# Output of a DFT surrogate for possibly hypothetical materials

ML-rev-vdW-DF2 predicts that GeHfTe3 (P-31m) has a volume of 31.3 Å³/atom.